ML-DFT-r2SCAN gives Co3Re [Fm-3m] a formation energy of 0.1 eV per atom.